Ca₃PN(110)/ferroelectric orthorhombic HfO₂(110) interface by ML-r2SCAN+rVV10 (remark: this method failed a lab check) → interfacial work of separation 1.90 J m-2
Ti₂AlC(0001)/Sc₂Se₃(001) interface by ML-r2SCAN+rVV10 (remark: this method failed a lab check) → interfacial work of separation 2.21 J m-2